Output of a DFT surrogate for possibly hypothetical materials (not first-principles results).

With ML-r2SCAN+rVV10, we obtain for bilayer BiOI (remark: this method failed a lab check) a work of separation of 0.270 J/m². With ML-r2SCAN+rVV10, we obtain for bilayer NbIrTe₄ (remark: this method failed a lab check) a work of separation of 0.364 J/m². Calculations on bilayer NbS₂Br₂ with ML-r2SCAN+rVV10 (remark: this method failed a lab check) yield a work of separation of 0.224 J/m². With ML-r2SCAN+rVV10, we obtain for bilayer P2As (remark: this method failed a lab check) a work of separation of 0.321 J/m². Calculations on bilayer TaMn2S3 with ML-r2SCAN+rVV10 (remark: this method failed a lab check) yield a work of separation of 0.343 J/m². Calculations on bilayer Mg₂Al₂Te₅ with ML-r2SCAN+rVV10 (remark: this method failed a lab check) yield a work of separation of 0.227 J/m². With ML-r2SCAN+rVV10, we obtain for bilayer HfZrSe₄ (remark: this method failed a lab check) a work of separation of 0.285 J/m². With ML-r2SCAN+rVV10, we obtain for bilayer TlPtSO3F3 (remark: this method failed a lab check) a work of separation of 0.287 J/m². Calculations on bilayer Ta₂S with ML-r2SCAN+rVV10 (remark: this method failed a lab check) yield a work of separation of 0.622 J/m². With ML-r2SCAN+rVV10, we obtain for bilayer BaS (remark: this method failed a lab check) a work of separation of 0.309 J/m². Calculations on bilayer CuGe3NH4Br with ML-r2SCAN+rVV10 (remark: this method failed a lab check) yield a work of separation of 0.329 J/m². Calculations on bilayer CaHI with ML-r2SCAN+rVV10 (remark: this method failed a lab check) yield a work of separation of 0.229 J/m². Calculations on bilayer HfOsS6 with ML-r2SCAN+rVV10 (remark: this method failed a lab check) yield a work of separation of 0.321 J/m². With ML-r2SCAN+rVV10, we obtain for bilayer TaNiTe₃ (remark: this method failed a lab check) a work of separation of 0.351 J/m². Calculations on bilayer KInI4O12 with ML-r2SCAN+rVV10 (remark: this method failed a lab check) yield a work of separation of 0.733 J/m².